Machine-learning estimates, not calculations

Within surrogate r2SCAN+rVV10, a tetragonal YSi2 (103)/VB2 (10-12) junction is found to have a W_sep of 3 J/m².
P63/mmc La(0001) on Pm-3m Ni3Si(111) was studied in surrogate r2SCAN+rVV10, where its W_sep equals 3.2 J/m².
Within surrogate r2SCAN+rVV10, a TaSb2 (001)/YNi2 (100) junction is found to have a W_sep of 3 J/m².
a CaTiO3 (010)/triclinic HfZrO4 (001) [baddeleyite (001)] junction was studied in surrogate r2SCAN+rVV10, where its W_sep equals 2.3 J/m².
Within surrogate r2SCAN+rVV10, a LaCuO3 (01-12)/BaO (100) junction (remark: this method failed a lab check: work of separation) is found to have a W_sep of 2.7 J/m².
a V3B4 (110)/HoTe (100) junction was studied in surrogate r2SCAN+rVV10, where its W_sep equals 2.1 J/m².
a LaBi (100)/LiH (100) junction was studied in surrogate r2SCAN+rVV10 (remark: this method failed a lab check: work of separation), where its W_sep equals 0.4 J/m².
the interface between Ta (110) and B-terminated MgB2 (0001) was studied in surrogate r2SCAN+rVV10 (remark: this method has passed no lab check, and failed one on pairs that react), where its W_sep equals 7.6 J/m².
Within surrogate r2SCAN+rVV10, P-62m TaN(11-20) on C2/m Al2O3(100) (remark: this method failed a lab check: work of separation) is found to have a W_sep of 1.2 J/m².
Within surrogate r2SCAN+rVV10, P6222 TaGe2(0001) on P63/mmc C(0001) is found to have a W_sep of 0.7 J/m².
Within surrogate r2SCAN+rVV10, Cmce Ga(111) on Fd-3m MgCu2(111) is found to have a W_sep of 2.6 J/m².
a V8N (100)/PtSi (100) junction was studied in surrogate r2SCAN+rVV10, where its W_sep equals 4.5 J/m².